V3Re9W4 [C2/m, no. 12] was studied in ML-hybrid DFT (HSE06), where its predicted band gap Eg equals 0.00 eV.